Estimated by a model fitted to DFT

Compound; Space group; Case; Functional; Remark; Result
β-Si3N4; -; H_i defect and one Sn atom in place of a host Si atom on neighbouring sites; surrogate HSE06; -; binding energy (positive if they attract) (between neutral defects) 0.37 eV
ZnTe; F-43m; Fe in interstitial configuration [+3], zinc-blende; ML-predicted HSE06; -; hopping barrier for long-range diffusion 0.85 eV
2H-WSe2; P63/mmc; C_i defect and a single K interstitial side by side; estimated HSE06; shallow levels aren't counted; +1/0 ionization level above the VBM 1.04 eV
TiO2; -; F interstitial, q = +1, rutile; ML-estimated r2SCAN; -; migration energy 1.54 eV
quartz (SiO2); P3221; Ge at a Si site beside Cd substituting for Si; ML-estimated HSE06; -; binding energy of the pair in charge state -2 0.02 eV
alpha-quartz GeO2; -; Cl_i-Ni_i pair; ML-predicted HSE06; -; binding energy of the pair in charge state +2 -0.38 eV
SiC; P63mc; F_Si bound to a nearest-neighbour Si vacancy [+1], 4H; ML-HSE06; -; diffusion barrier 7.33 eV
2H-MoS2; -; single Na atom replacing Mo with Ge at a site normally held by Mo as its nearest neighbour; estimated HSE06; shallow levels aren't counted; distance of the -1/-2 level below the conduction band 0.89 eV
YOF; -; Pt atom at an interstitial site in charge state 0, rhombohedral; ML-HSE06; -; energy barrier for diffusion (excluding formation) 1.34 eV
monoclinic HfO2; -; Al_Hf-Lu_Hf pair; estimated HSE06; shallow levels aren't counted; (0/-2) level measured from the valence band maximum 1.43 eV
zinc-blende InP; F-43m; Sb at an In site beside a S atom occupying a P site; ML-HSE06; -; energy gain upon S_P(+1) + Sb_In(+1) + e⁻ → S_P–Sb_In(+1) 0.14 eV
silicon; -; Mn_Si with a neighbouring V_Si carrying total charge 0; surrogate r2SCAN; -; migration barrier 1.3 eV